{"formula": "Ge₀.₉₀₆₂₅Sn₀.₀₉₃₇₅–Si₀.₅₉₃₇₅Ge₀.₂₈₁₂₅Sn₀.₁₂₅ heterointerface on GaAs(110)", "xc": "ML-HSE06 with spin–orbit coupling", "remark": "this method failed a lab check", "conduction band step from Ge₀.₉₀₆₂₅Sn₀.₀₉₃₇₅ to Si₀.₅₉₃₇₅Ge₀.₂₈₁₂₅Sn₀.₁₂₅ [eV]": -0.05}
{"formula": "In₀.₉₃₇₅Al₀.₀₆₂₅As₀.₆₈₇₅Sb₀.₃₁₂₅–Al₀.₄₃₇₅Ga₀.₅₆₂₅As₀.₂₅Sb₀.₇₅ heterointerface on AlSb(110)", "xc": "ML-HSE06 with spin–orbit coupling", "remark": "this method failed a lab check", "conduction band step from In₀.₉₃₇₅Al₀.₀₆₂₅As₀.₆₈₇₅Sb₀.₃₁₂₅ to Al₀.₄₃₇₅Ga₀.₅₆₂₅As₀.₂₅Sb₀.₇₅ [eV]": 0.71}
{"formula": "In0.3125Ga0.6875As0.75Sb0.25/In0.125Al0.875As0.5Sb0.5 on AlAs0.4375Sb0.5625(001)", "xc": "ML-HSE06 with spin–orbit coupling", "remark": "this method failed a lab check", "conduction band step from In₀.₃₁₂₅Ga₀.₆₈₇₅As₀.₇₅Sb₀.₂₅ to In₀.₁₂₅Al₀.₈₇₅As₀.₅Sb₀.₅ [eV]": 0.87}
{"formula": "In₀.₈₇₅Ga₀.₁₂₅As–Hg₀.₃₁₂₅Zn₀.₆₈₇₅S₀.₅Se₀.₁₂₅Te₀.₃₇₅ heterointerface on InP(001)", "xc": "ML-HSE06 with spin–orbit coupling", "remark": "this method failed a lab check", "conduction band step from In₀.₈₇₅Ga₀.₁₂₅As to Hg₀.₃₁₂₅Zn₀.₆₈₇₅S₀.₅Se₀.₁₂₅Te₀.₃₇₅ [eV]": 0.42}